AlRhTh [P-62m]
functional: ML-r²SCAN
cohesive energy: 5.98 eV/atom

BaSi2O5 [Cmce], (112) surface
functional: ML-r²SCAN
filled surface states above valence top: 0.415 eV

Ga3Au5Ba2 [P-4m2]
functional: ML-r²SCAN
interband ε2 (5 eV): 5.68

matlockite-type strontium fluoroiodide
functional: ML-r²SCAN+rVV10
vibrational free energy (50 K): 26.2 meV/atom

Tl15Sn2Sb5Se17 [Cm]
functional: ML-r²SCAN+rVV10
Debye temperature of the mean phonon frequency: 157 K

Ba2Ce2PuTl3PbS9 [P2]
functional: ML-r²SCAN+rVV10
hole density of states mass: 14.3 m_e

Zr2N2Se [P-3m1]
functional: ML-r²SCAN
Debye temperature: 492 K

W5Zn2La3Cl3O20 [P21/c], Hf dopant on a La site (HfLa), growth conditions most conducive to defect formation
functional: ML-r²SCAN with HSE06 band edges
remark: further charges may be stable
formation energy with Fermi level at valence band top (charge 0): 2.36 eV

NpSr2Rb3S6 [C2/m]
functional: ML-r²SCAN+rVV10
net moment: 0.004 μB per atom

MnHoSb2 [P4/nmm]
functional: ML-r²SCAN
absorption of a small sphere in water (700 to 1350 nm): 6.22 μm²/μm³

Au6Pd5Cr [Immm]
functional: ML-r²SCAN
isochoric specific heat at 298 K: 0.165 J/(g K)

CuSr2As [R-3m]
functional: ML-r²SCAN+rVV10
hole density of states mass: 7.5 m_e

Nd(NO3)3 [P21/c]
functional: ML-r²SCAN+rVV10 shifted to the HSE06 gap
Abbe number: 40.4

Pd3Au2CuHf3 [P-62m]
functional: ML-r²SCAN
interband ε2 (2 eV): 14.0

MgLa2O4 [I4/mmm]
functional: ML-PBEsol+U
reflectance below the gap: 0.138

CdTh3SbSe2Cl13 [Imm2]
functional: ML-r²SCAN+rVV10 and PBEsol+U
strongest infrared line's intensity: 799 km/mol